Estimated by a model fitted to DFT

Formula & Theory & Remark & Work of separation W$_{sep}$ [J m-2] \\
\hline
film of P4/mbm V$_{3}$B$_{2}$(201) on P6/mmm NbAu$_{2}$(11-20) & ML-r2SCAN+rVV10 & - & 4.44 \\
film of P6$_{3}$/mmc Os(10-11) on P4$_{2}$/mnm CrO$_{2}$(100) & ML-r2SCAN+rVV10 & - & 2.41 \\
Pnma PtSi(101) on Fm-3m Co2FeAl(110) & ML-r2SCAN+rVV10 & - & 3.42 \\
film of Pm-3m BaNbO$_{3}$(100) on Cmcm ZrSi(111) & ML-r2SCAN+rVV10 & - & 1.85 \\
film of P4$_{2}$/n Nb$_{3}$Si(100) on Cmmm Nb$_{5}$B$_{6}$(010) & ML-r2SCAN+rVV10 & - & 4.36 \\
film of P-3m1 AgScSe$_{2}$(10-10) on F-43m GaP(111)B & ML-r2SCAN+rVV10 & - & 0.99 \\
Pm-3m NbO(100) on F-43m TiCoSb(110) & ML-r2SCAN+rVV10 & this method failed a lab check: work of separation & 3.13 \\
film of Fm-3m LiCl(100) on I-42m Cu$_{2}$CdGeSe$_{4}$(001) & ML-r2SCAN+rVV10 & - & 0.24 \\